Throughout this document, values are a machine-learned model's estimates of what the named functional would produce, not calculations or measurements. Some random noise has been added.

Within ML-predicted HSE06, the association energy for neutral defects (positive means attraction) for interstitial Ni next to interstitial O in α-Al2O3 (R-3c) comes to about 3.36 eV.
Note on a vacant site bordered by two Se and one N in substitutional positions in diamond cubic Si (Fd-3m): full dissociation energy (cost of separating the cluster into a vacancy and individual dopants, all neutral) with ML-predicted HSE06 is 7.67 eV.
In the case of the Pb(111)/Ti-terminated Ti5Si3(10-11) boundary decorated with H at 6.6 atoms per nm² (remark: not checked against measurements), the relaxed separation work (lower of the values for leaving the impurity on the film or on the substrate) from ML-predicted r2SCAN is 0.8 J m⁻².
The value we adopt for the ML-predicted HSE06 binding energy (positive if they attract) (between neutral defects) of interstitial Al next to interstitial Zn in zinc-blende SiGe (F-43m, an ordered alloy) is 0.68 eV.
ML-predicted r2SCAN | the V3Ge (relaxed from COD 1538974)/Si(110) interface with the Zr interstitial (remark: an idealized interface) | segregation energy (best interface site versus semiconductor bulk, negative values favour pile-up) | -3.0 eV
